Surrogate-model predictions

[estimated r2SCAN+rVV10] Cu(001) on an Y₂SiO₅(1̄11) substrate (remark: this method failed a lab check: a work of adhesion's change between two substrates): work of separation = 1.06 J/m²